These calculated values have been blurred a little, so none is exact

Compound, Space group, Case, Theory, Remark, Result
monoclinic HfO₂, -, "vacancy-mediated S diffusion on the O sublattice, q=+2", approximate r²SCAN, -, 2D migration barrier in the (1 0 0) plane 2.04 eV
α-quartz SiO2, P3221, B on Si's site next to C on Si's site, approximate HSE06, the host may rearrange around B_Si–C_Si(+1), E(0/+1) - E_VBM 0.31 eV